crystal  symmetry  case  method  remark  result
BaZr(PO4)2  #12  point defect V_O  ML-r2SCAN with HSE06 band edges  further charges may be stable  (+/0) thermodynamic transition level above the valence band edge 2.8 eV
CsRbPbBr4  #107  -  ML-r2SCAN+rVV10  -  formation enthalpy -1.6 eV/atom
I41md NbP (001) deposited on P63mc ZnO (11-20)  -  -  ML-r2SCAN+rVV10  this method failed a lab check  work of interfacial separation 2.9 J/m^2
interface of Al0.5Ga0.5P0.8125Sb0.1875 with Ga0.25Al0.75As grown on GaAs(001)  -  -  ML-HSE06 + SOC  this method failed a lab check  valence band offset Ev(first layer) − Ev(second layer) 0.2 eV
Y9ZrAs3Se10O  #146  -  ML-r2SCAN+D4  -  shear modulus μ 34 GPa
Mn3IrBe  #99  -  ML-r2SCAN meta-GGA  -  incompressibility 129 GPa
Ti2ReCo  Fm-3m  -  ML-r2SCAN meta-GGA  -  shear modulus μ 106 GPa
monolayer h-BN on ZrC(100)  -  -  ML-r2SCAN+rVV10 with HSE06 band edges  this method failed a lab check  n-type Schottky barrier height 2.4 eV
FeCoO2  #26  -  ML-r2SCAN, quasi-harmonic to first order  -  mean linear thermal expansion coefficient at 300 K from r2SCAN 5 ppm/°C
AgTeSb2  #6  -  ML-r2SCAN+rVV10  -  predicted energy gap 0.0 eV
ordered ZnTe0.5Se0.5  #160  point defect Li_Zn  ML-DD-RSH-CAM  further charges may be stable  (0/−) thermodynamic transition level above the valence band edge 0.0 eV
AgAsSe  #62  (0 1 0) slab  ML-r2SCAN meta-GGA  -  E_vac − EF 5.2 eV
MgFeOS  P63mc  -  ML-r2SCAN meta-GGA  without LO-TO splitting  top zone-centre optical mode 574 cm-1
Tl2Zn3Ag6HgS8  #215  (1 1 0) slab, from the bulk band edges  ML-HSE06 hybrid DFT  -  E_vac − E_VBM 5.9 eV
Sc2Mo2W3  #12  (3 1 -1) slab  ML-r2SCAN meta-GGA  -  E_vac − EF 4.2 eV
HfNbVC2  #129  -  ML-r2SCAN meta-GGA  -  incompressibility 233 GPa
interface of LaScO3 with Ca0.5Ba0.5SnO3 grown on Ba0.5Pb0.5SnO3(001)  -  -  an ML model of a dielectric-dependent hybrid + SOC  this method failed a lab check  valence band offset Ev(first layer) − Ev(second layer) 0.6 eV
AgScO2  #166  neutral point defect V_Ag, Ag-rich growth conditions  ML-r2SCAN meta-GGA  -  defect formation energy 1.7 eV
FeV5Te12  #156  neutral point defect v_Te, Te-rich growth conditions  ML-r2SCAN+rVV10  -  defect formation energy 1.4 eV
Cu2MnGa  #225  -  ML-r2SCAN meta-GGA  -  plasma frequency ωp 7.5 eV
Zr0.87Al0.08Ta0.05O1.985 glass  -  -  ML-r2SCAN+rVV10  a learned potential made the glass  material density 5.5 g/cm³
R-3c LaAlO3 (01-12) deposited on P4/nmm BaHfN2 (001)  -  -  ML-r2SCAN+rVV10  this method failed a lab check  work of interfacial separation 1.3 J/m^2
amorphous Cr32Se40S28  -  -  ML-r2SCAN+rVV10  a learned potential made the glass  material density 4.3 g/cm³
ZrSi2 (001) (C49 type)–Ta (110) interface  -  -  ML-r2SCAN+rVV10  this method failed a lab check  work of separation (WoS) 4.1 J/m^2